Machine-learning estimates, not calculations

Q: What does surrogate HSE06 give for Ni on Hf's site next to Sc on Hf's site in HfO2 (Pca21)?
A: The binding energy (positive if they attract) (between neutral defects) is 0.57 eV.

Q: What does surrogate HSE06 give for the (Hf_{C} + Cᵢ) complex in beta-SiC?
A: The binding energy (positive if they attract) (Hf_C(+1) + C_i(+2) → Hf_C–C_i(+3)) is 0.9 eV.